Machine-learning estimates, not calculations

Q: What does ML-predicted HSE06 give for substitutional Sb on the Ge sublattice next to a Be_i interstitial in germanium?
A: The defect-pair binding energy for Sb_Ge(+1) + Be_i(0) → Sb_Ge–Be_i(+1) is 0.35 eV.